Predictions of a model fitted to DFT

We ran ML-r²SCAN on Ca₈Ga₁₃Ni₄Rh₁₄ [P4/mmm] and found that its permittivity at 633 nm (ε2) is 17.5.